These calculated values have been blurred a little, so none is exact

We ran approximate DFT-HSE06 on Be on B's site next to S on N's site in BN (F-43m) and found that its complex binding energy ((Be_{B}-S_{N})⁰ from Be_{B}⁻ + S_{N}⁺, positive means attraction) is 1.07 eV.
We ran approximate DFT-HSE06 on the vacancy–fluorine complex (V_{Hf}–F_{O}) in zircon-type HfSiO₄ (remark: F_O–v_Hf(-5) has rearranged away from the named sites; the host may rearrange around F_O–v_Hf(-5); F_O–v_Hf(-5) may not be converged; the host may rearrange around F_O(-1); v_Hf(-4) may not be converged) and found that its complex binding energy ((F_{O}-V_{Hf})⁵⁻ from F_{O}⁻ + V_{Hf}⁴⁻, positive means attraction) is -0.23 eV.
When the lithium–indium complex (Liᵢ–In_{Hf}) in monoclinic HfO₂ is calculated with approximate DFT-HSE06 (remark: some electrons of In_Hf–Li_i(-2) may be the host's own; some electrons of Li_i(-1) may be the host's own), the complex binding energy ((In_{Hf}-Liᵢ)²⁻ from In_{Hf}⁻ + Liᵢ⁻, positive means attraction) is 0.17 eV.
We ran approximate DFT-HSE06 on the vacancy–yttrium complex (V_{O}–Y_{Ge}) in quartz-type GeO₂ (remark: Y_Ge can rearrange into a lower defect) and found that its complex binding energy (Fermi energy at mid-gap, positive means attraction) is 2.2 eV.
We ran approximate DFT-HSE06 on Si on Zr's site next to interstitial H in monoclinic ZrO2 (P21/c) and found that its complex binding energy (neutral defects, positive means attraction) is 1.21 eV.
We ran approximate DFT-HSE06 on the vacancy–carbon complex (V_{O}–C_{O}) in HfZrO₄ (Pc, No. 7) (ordered alloy) and found that its complex binding energy ((C_{O}-V_{O})²⁺ from C_{O}⁰ + V_{O}²⁺, positive means attraction) is 1.29 eV.
When the oxygen–nitrogen complex (Oᵢ–N_{Ge}) in diamond-cubic Ge (Fd3̄m, No. 227) is calculated with approximate DFT-HSE06, the complex binding energy (Fermi energy at the valence band edge, positive means attraction) is 1.17 eV.
When the copper–sulfur complex (Cuᵢ–S_{O}) in alpha-quartz SiO₂ (P3₂21, No. 154) is calculated with approximate DFT-HSE06, the complex binding energy ((S_{O}-Cuᵢ)⁺ from S_{O}⁰ + Cuᵢ⁺, positive means attraction) is 0.84 eV.
We ran approximate DFT-HSE06 on the carbon–boron complex (Cᵢ–B_{C}) in cubic diamond (C) and found that its complex binding energy ((B_{C}-Cᵢ)²⁻ from B_{C}⁻ + Cᵢ⁻, positive means attraction) is -0.58 eV.
When Al on Si's site next to interstitial O in diamond cubic Si (Fd-3m) is calculated with approximate DFT-HSE06, the complex binding energy (neutral defects, positive means attraction) is 0.09 eV.
When the phosphorus–arsenic complex (P_{Te}–As_{Te}) in sphalerite-type CdTe is calculated with approximate DFT-HSE06, the complex binding energy ((As_{Te}-P_{Te})²⁻ from As_{Te}⁻ + P_{Te}⁻, positive means attraction) is -0.3 eV.
We ran approximate DFT-HSE06 on the lithium–calcium complex (Li_{Al}–Ca_{Al}) in 2H-AlN and found that its complex binding energy ((Ca_{Al}-Li_{Al})³⁻ from Ca_{Al}⁻ + Li_{Al}²⁻, positive means attraction) is -0.89 eV.
We ran approximate DFT-HSE06 on an oxygen divacancy (V_{O}–V_{O}) in hexagonal La₂O₃ and found that its complex binding energy (neutral defects, positive means attraction) is -0.42 eV.
When the tin–sulfur complex (Sn_{Ga}–S_{O}) in monoclinic Ga₂O₃ is calculated with approximate DFT-HSE06, the complex binding energy (neutral defects, positive means attraction) is -0.6 eV.
We ran approximate DFT-HSE06 on the oxygen–chlorine complex (Oᵢ–Cl_{O}) in alpha-Al₂O₃ (R3̄c, No. 167) and found that its complex binding energy ((Cl_{O}-Oᵢ)⁻ from Cl_{O}⁺ + Oᵢ²⁻, positive means attraction) is 1.13 eV.
We ran approximate DFT-HSE06 on the carbon–carbon complex (C_{N}–C_{N}) in wurtzite GaN and found that its complex binding energy (neutral defects, positive means attraction) is 0.03 eV.
When the vacancy–rhenium complex (V_{W}–Re_{W}) in 2H-WSe₂ is calculated with approximate DFT-HSE06 (remark: the donor level of Re_W is probably too deep), the complex binding energy ((Re_{W}-V_{W})⁰ from Re_{W}⁺ + V_{W}⁻, positive means attraction) is 0.73 eV.
When N on As's site next to interstitial H in zinc-blende GaAs (F-43m) is calculated with approximate DFT-HSE06, the complex binding energy (Fermi energy at mid-gap, positive means attraction) is 1.16 eV.
When the nitrogen–magnesium complex (N_{O}–Mg_{In}) in cubic In₂O₃ is calculated with approximate DFT-HSE06, the complex binding energy ((Mg_{In}-N_{O})²⁺ from Mg_{In}⁻ + N_{O}³⁺, positive means attraction) is 2.15 eV.
We ran approximate DFT-HSE06 on the vacancy–silicon complex (V_{O}–Si_{Al}) in rhombohedral LaAlO₃ and found that its complex binding energy ((Si_{Al}-V_{O})²⁺ from Si_{Al}⁺ + V_{O}⁺, positive means attraction) is -0.01 eV.
We ran approximate DFT-HSE06 on Ga on Zn's site next to S on O's site in wurtzite ZnO (P63mc) and found that its complex binding energy (neutral defects, positive means attraction) is 0.09 eV.
We ran approximate DFT-HSE06 on the zirconium–aluminum complex (Zr_{Sc}–Al_{Sc}) in cubic Sc₂O₃ and found that its complex binding energy ((Al_{Sc}-Zr_{Sc})⁻ from Al_{Sc}⁰ + Zr_{Sc}⁻, positive means attraction) is 0.19 eV.
We ran approximate DFT-HSE06 on the hydrogen–aluminum complex (Hᵢ–Al_{Si}) in 3C-SiC and found that its complex binding energy (Fermi energy at the conduction band edge, positive means attraction) is -0.08 eV.
When the vacancy–fluorine complex (V_{Sn}–F_{O}) in rutile SnO₂ (P4₂/mnm, No. 136) is calculated with approximate DFT-HSE06 (remark: F_O–v_Sn can rearrange into a lower defect; v_Sn can rearrange into a lower defect), the complex binding energy ((F_{O}-V_{Sn})²⁻ from F_{O}⁺ + V_{Sn}³⁻, positive means attraction) is 2.48 eV.